These notes report only estimates from a machine-learned model of what the named methods would give, not calculations or measurements. Some random noise has been added.

At the surrogate HSE06 level, the neutral binding energy (referenced to the two isolated neutral defects, positive if pairing is favoured) for a substitutional S atom adjacent to the B-on-Si substitution in Si (Fd-3m) is 1.78 eV.
In this work, the defect binding energy (pair and separate parts all uncharged, positive means bound) for Pt on the Ge sublattice as a nearest neighbour of Ag at a site normally held by Si in SiGe (F-43m) at the surrogate HSE06 level is about 0.4 eV.
Note on Pt on the Ge sublattice adjacent to the Al_i defect in SiGe, ordered as zinc blende (the real alloy is random): binding energy (neutral pair relative to its separate neutral parts, positive if bound) with surrogate HSE06 is about 2.13 eV.
For the 1NN complex of the Cr-on-Ge substitution with an interstitial Hf atom in Ge, we find the surrogate HSE06 neutral complex binding energy to be 2.2 eV.
The surrogate HSE06 prediction for the interstitial detachment energy (cost of moving the added interstitial far from the cluster, all species neutral) of the complex formed when a single Cr interstitial joins a vacancy whose nearest neighbours include one Mg in Si (Fd-3m) is about 2.44 eV.
Surrogate HSE06 incremental interstitial binding energy for an extra Ta atom between lattice sites added to the vacancy-dopant cluster Zn3V in germanium (remark: all defects neutral): about 2.5 eV.
For the overall cluster binding energy (all species neutral, positive when more stable than the fully separated parts) for a vacancy with one In and two Bi on neighbouring lattice sites in Si, the surrogate HSE06 value is 5.66 eV.
For the interstitial trapping energy for the complex formed when interstitial S joins the dopant-decorated vacancy InV in silicon (remark: all defects neutral), the surrogate HSE06 value is 4.80 eV.
As for a single Ta interstitial trapped by the Sn3V complex in germanium, the incremental binding energy (separate cluster and interstitial minus the combined complex, all neutral) with surrogate HSE06 comes out at 2.3 eV.
Question: For vanadium at an interstitial site and Pt at an interstitial site side by side in SiGe, what is the complex binding energy (sum of the two neutral formation energies minus that of the neutral pair) in surrogate HSE06? Answer: about 1.29 eV.
We consider an extra Cl atom between lattice sites directly beside the Ag_i defect in germanium, for which the surrogate HSE06 binding energy (cost of moving the two defects far apart, all species neutral) is 0.7 eV.
Evaluating the pair stabilization energy (energy saved by combining two neutral defects into a neutral complex) for a complex of the Cu interstitial and a single Be atom replacing Ge at nearest-neighbour separation in germanium with surrogate HSE06 gives 1.3 eV.
Within surrogate HSE06, the full dissociation energy (cost of separating the cluster into a vacancy and individual dopants, all neutral) for a complex of one vacancy and two In and two Be on adjoining lattice sites in silicon comes to 6.26 eV.
This section concerns F on the Ge sublattice with an interstitial O atom as its nearest neighbour in germanium, whose binding energy (drop in energy from two distant neutral defects to one neutral pair) in surrogate HSE06 is 1.4 eV.
Applied to the Fe interstitial and a single Pt interstitial in adjacent positions in the Ge lattice, surrogate HSE06 gives the binding energy (neutral pair relative to its separate neutral parts, positive if bound) as 0.94 eV.
The surrogate HSE06 prediction for the binding energy (cost of moving the two defects far apart, all species neutral) of a single O interstitial and substitutional Mo in adjacent positions in the silicon lattice is 0.45 eV.
